Values estimated by a neural network (not first-principles results)

Calculations on La4Gd12Al16O47 (#6) with ML-r²SCAN yield an effective mass (holes) of 6 m₀.

Calculations on Cs2BaSn2Bi2S16 (#85) with ML-r2SCAN+rVV10 yield an effective mass (holes) of 4 m₀.

With ML-r²SCAN, we obtain for K2Li8AlInO8 (#150) an effective mass (holes) of 5 m₀.

Calculations on NaRuSiO5 (#15) with ML-r²SCAN yield an effective mass (holes) of 2.2 m₀.

Calculations on Cs4Mg2PbSn (#38) with ML-r²SCAN yield an effective mass (holes) of 1.5 m₀.

With ML-r2SCAN+rVV10, we obtain for Ba3Ra9Br8O8 (#12) an effective mass (holes) of 6 m₀.

With ML-r2SCAN+rVV10, we obtain for C8H26S4Al2 (P-4) an effective mass (holes) of 8 m₀.

Calculations on H10C14SN3 (#85) with ML-r2SCAN+rVV10 yield an effective mass (holes) of 5 m₀.

With ML-r²SCAN, we obtain for Zn4CdO5 (I4/m) an effective mass (holes) of 1.1 m₀.

Calculations on CrGeVO6 (#102) with ML-r2SCAN+U yield an effective mass (holes) of 4 m₀.

With ML-r²SCAN, we obtain for Rb2CaSnO4 (#82) an effective mass (holes) of 7 m₀.

Calculations on Tl3TcBr7 (Cm) with ML-r2SCAN+rVV10 yield an effective mass (holes) of 2.0 m₀.

With ML-r2SCAN+rVV10, we obtain for AlSiTe3 (#162) an effective mass (holes) of 0.6 m₀.

With ML-r²SCAN, we obtain for Li2Rh2USe6 (#12) an effective mass (holes) of 6 m₀.

Calculations on AgB5S8 (F-43m) with ML-r²SCAN yield an effective mass (holes) of 1.5 m₀.

With ML-r²SCAN, we obtain for SrMg2O3 (Cmcm) an effective mass (holes) of 1.7 m₀.

Calculations on SrMoF6 (R-3) with ML-r2SCAN+U yield an effective mass (holes) of 19 m₀.

With ML-r²SCAN, we obtain for Ra3Mo2O6N2 (#166) an effective mass (holes) of 5 m₀.

Calculations on Cs2TlSb (#225) with ML-r2SCAN+rVV10 yield an effective mass (holes) of 0.8 m₀.

Calculations on Fr2NaYCl6 (#225) with ML-r2SCAN+rVV10 yield an effective mass (holes) of 2.5 m₀.

With ML-HSE06 with spin-orbit coupling where it matters, averaged at 300 K, over all directions, we obtain for In8B23BiP32 (#111) (carriers: holes) an average effective mass of holes with the HSE06 hybrid functional of 0.4 m₀.

With ML-r2SCAN+rVV10, we obtain for Cs2NaBAs2 (#115) an effective mass (holes) of 1.2 m₀.

With ML-r2SCAN+rVV10, we obtain for Ca2In2Se5 (#164) an effective mass (holes) of 1.4 m₀.

With ML-r2SCAN+rVV10, we obtain for V18F15N3S (#4) an effective mass (holes) of 13 m₀.

With ML-r2SCAN+rVV10, we obtain for Al4InGa3P8 (#1) an effective mass (holes) of 0.6 m₀.

Calculations on ZnGa2SeS6 (#15) with ML-r²SCAN yield an effective mass (holes) of 1.5 m₀.

Calculations on ZnOF3 (#15) with ML-r2SCAN+U+rVV10 yield an effective mass (holes) of 9 m₀.

With ML-r²SCAN, we obtain for AgAlGe2O6 (P2/c) an effective mass (holes) of 8 m₀.

Calculations on K2CdV2O8·2H2O (#2) with ML-r²SCAN yield an effective mass (holes) of 8 m₀.

Calculations on C13H13Ga3O4 (Pc) with ML-r2SCAN+rVV10 yield an effective mass (holes) of 8 m₀.

Calculations on Ba3SrSn4O12 (#107) with ML-r²SCAN yield an effective mass (holes) of 2.2 m₀.

Calculations on CaIn2O4 (#185) with ML-r²SCAN yield an effective mass (holes) of 4 m₀.